Estimates, from a fitted model

Columns: ML-estimated band gap [electron-volts]; ML-estimated Knoop hardness [GPa]; ML-estimated thermal conductivity [W/(m K)]; ML-estimated mean atomic volume [Å³]; ML-estimated energy of formation [eV/atom]
Ba2LuTaO6: 4.5, 9.1, 3.80, 14.8, -3.51
PGdSe: 1.0, 4.23, 2.11, 22, -1.58
TlFeO2: 2.2, 2.22, 3.50, 15.9, -1.31
CsS3HgP: 2.8, 0.98, 0.53, 29, -0.73
Si2S3: 3.2, 1.78, 5.6, 23, -0.73
Ba4Bi3S8Cl: 1.4, 1.25, 0.59, 29, -1.47
Pb0.1Cd0.9Cl2: 5.1, 0.52, 0.84, 25, -1.31
In0.4Ga0.6NO0.05: 2.1, 11.7, 23.5, 12.8, -0.49
Cu2GeSe1.3S1.7: 1.4, 3.10, 1.50, 19.9, -0.34
K2PdS10: 1.8, 1.18, 1.55, 25, -0.51
MgP0.06As1.94O6 [P-31m]: 5.2, 7.8, 10.6, 9.9, -1.91
SiPS0.4Se0.6: 1.9, 3.34, 4.08, 23, -0.48
BaCd2InP3: 1.0, 3.23, 1.50, 25, -0.56
Rb2BaTa2Se11: 1.6, 1.38, 0.56, 30, -0.98
Cs2K0.04Ag0.96BiBr6: 2.1, 0.74, 0.351, 36, -1.28
cubic Ca4ZrAs4 [P-43n]: 0.9, 4.08, 1.90, 26, -1.27
NdPSe2O8: 5.2, 4.12, 1.53, 13.9, -2.12
CdO0.9F0.1: 2.7, 3.68, 4.26, 13.4, -1.36
BaSiAg2Se4: 1.8, 1.66, 0.469, 26, -0.90
NaBi3(ClSe2)2: 1.0, 0.68, 0.60, 27, -0.71
Ca3.1Lu0.9Bi3: 0.26, 1.97, 1.23, 31, -0.99
CrCuO3 [C2/m]: 0.68, 8.5, 4.32, 10.0, -1.55
Cs0.05Ag2.95CdO10B5: 3.1, 6.9, 2.27, 11.5, -1.96
Ag0.85Cs0.15InO2: 2.5, 4.62, 3.75, 15.1, -1.31